Fe7Ni (R-3m), (10-11) face by ML-DFT-r2SCAN -> E_vac − E_F 4.04 eV
La3Fe4CoPt10 (C222) by ML-DFT-r2SCAN -> bulk modulus B_0 158 GPa
Ba10Ga2Cu19Sn20I11 (P-3m1) by ML-r²SCAN+rVV10 -> estimated band-gap energy 0.00 eV
amorphous HfYAlOxNy (Hf:Y:Al = 60:20:20, O:N = 50:50) by ML-r²SCAN+rVV10 (remark: a learned potential made the glass) -> Young's modulus 149 GPa